Read every value below as a machine-learned estimate of what the stated method would give, not as a calculation or measurement. Some random noise has been added.

If you need the stepwise interstitial binding energy for a vacancy with four Si on neighbouring lattice sites in Ge (Fd-3m) after capturing an interstitial Cr atom (remark: all defects neutral), ML-predicted HSE06 gives about 4.2 eV.
The ML-predicted HSE06 pairing energy (isolated neutral defects minus neutral pair, positive if bound) for SiGe, ordered as zinc blende (the real alloy is random) with an extra Au atom between lattice sites sitting right next to a single Zr atom replacing Ge is 2.8 eV.
At the ML-predicted HSE06 level, the neutral-state binding energy for a complex of vanadium occupying one Ge site and one Al atom in place of a host Ge atom at nearest-neighbour separation in SiGe (F-43m) is about 1.4 eV.
In the case of an interstitial vanadium atom held at a vacancy decorated with one B on adjacent substitutional sites in Si (remark: all defects neutral), the interstitial-to-cluster binding energy from ML-predicted HSE06 is 4.4 eV.
If ML-predicted HSE06 is used for the complex formed when one Ti atom in an interstitial position joins a vacant site bordered by four Mg in substitutional positions in Si (remark: all defects neutral), the resulting interstitial trapping energy is about 2.46 eV.
